# A fitted model's guesses for materials that may not exist (not first-principles results)

Formula, Symmetry, Case, Theory, Remark, Result
Cu₃Au(111)/single-layer phosphorene, -, -, ML-r2SCAN+rVV10, -, unrelaxed work of separation W_sep 1.22 J/m2
amorphous Si34Zr28La22Hf16 oxide, -, -, ML-r2SCAN+rVV10, a learned potential made the glass, volumetric mass density 5.28 g/cm3
LaScPd2Ge2, P-3m1, -, ML-r2SCAN, -, bulk elastic modulus 107 GPa
glassy Al₂O₃-HfO₂-Ta₂O₅ (molar ratio 34.6:49.6:15.8), -, -, ML-r2SCAN+rVV10, a learned potential made the glass, volumetric mass density 6.77 g/cm3
"crystalline CuZrN₂ gate on HfO₂, with 2 O/nm² at the interface", -, -, ML-r2SCAN, a learned potential made the glass; this method failed a lab check, gate electrode EWF 4.18 eV
La₁₂In₄SnIr, Pm, -, ML-r2SCAN, -, estimated Eg 0.00 eV
crystalline Ti₃YN₄ gate on HfO₂, -, -, ML-r2SCAN, a learned potential made the glass, unrelaxed work of separation 1.99 J/m2
K₃IrCl₆, P2₁/c, -, ML-HSE06, -, estimated Eg 3.70 eV
HgThN, P21/m, "neutral N vacancy, N-rich", ML-r2SCAN+rVV10, -, defect formation enthalpy ΔHf 3.61 eV
Al₄In₆Co₃Ir₂, C2/m, -, ML-r2SCAN, -, shear modulus μ 57 GPa
Rb2TeF6, Fm-3m, -, ML-r2SCAN+rVV10, -, estimated Eg 4.41 eV
CaNb₄C₄, I4/m, -, ML-revTPSS, -, formation energy from the elements -0.49 eV/atom
titanium(IV) nitride (100), Pnma, -, ML-r2SCAN+D4, -, IP 5.90 eV
Rb₂Ge₂Se₅, Cm, -, ML-r2SCAN+rVV10, -, shear modulus μ 6.6 GPa
Ca₆Mg₅Zn₆Pt₆, Fmm2, -, ML-r2SCAN, -, room-temperature resistivity 26.4 μΩ·cm
KRhZn3, Cmmm, -, ML-r2SCAN, -, formation energy from the elements -0.14 eV/atom
In(101)/single-layer phosphorene, -, -, ML-r2SCAN+rVV10, -, unrelaxed work of separation W_sep 0.51 J/m2
Cu₃Au(111)/rutile-type SnO₂(101) interface, -, -, ML-r2SCAN+rVV10, this method failed a lab check, ideal work of separation 1.59 J/m2
GdSi/ZnTe(001) contact, -, -, ML-r2SCAN, -, interface energy per unit area -0.22 J/m2
ScSi2C2N, P3m1, -, "ML-HSE06 with spin-orbit coupling where it matters, over all directions", -, electron band mass 0.46 m_0
Sc₃Ru₄Al, I4/mmm, -, ML-r2SCAN, -, bulk elastic modulus 166 GPa
Ti₃Cu₄SiGe, P6̄2m, -, ML-r2SCAN, -, bulk elastic modulus 154 GPa
Sr4V4O11, Pm, "neutral O vacancy, O-rich", ML-r2SCAN+rVV10, -, defect formation enthalpy ΔHf 4.79 eV
CaVO₂, P1, -, ML-r2SCAN+U+rVV10, -, formation energy from the elements -2.69 eV/atom
Y₂Al₃Ni₁₈Rh₁₀, I4mm, "Niᵢ migration, path: the easiest", ML-r2SCAN on a learned potential's paths, -, migration energy ΔEm 0.53 eV
Zn(0001)/scheelite-type LiYF₄(101) interface, -, -, ML-r2SCAN+rVV10 with HSE06 band edges, -, Ec − EF at the interface 3.87 eV
Si–GeSn (3.125% Sn) heterointerface on Si₀.₇₅Ge₀.₂₅(110), -, -, ML-HSE06 with spin–orbit coupling, this method failed a lab check, valence-band edge of Si above that of Ge₀.₉₆₈₇₅Sn₀.₀₃₁₂₅ -1.04 eV
NaZn8Ga2Pd, P-6m2, -, ML-r2SCAN+rVV10, -, estimated Eg 0.00 eV
Zr₄CuGa₃, Pmm2, -, ML-r2SCAN, -, bulk elastic modulus 122 GPa
La₃Ni₂B₂N₃, I4/mmm, -, ML-r2SCAN, -, formation energy from the elements -1.17 eV/atom
Fe₂Cu₃P₃O₁₂, Pbca, -, ML-r2SCAN+U, -, shear modulus μ 46.1 GPa
CdS₀.₃₇₅Se₀.₅₆₂₅Te₀.₀₆₂₅–AlGaSb (43.75% Al) heterointerface on InAs(001), -, -, ML-HSE06 with spin–orbit coupling, this method failed a lab check, conduction-band edge of Al₀.₄₃₇₅Ga₀.₅₆₂₅Sb above that of CdS₀.₃₇₅Se₀.₅₆₂₅Te₀.₀₆₂₅ 1.08 eV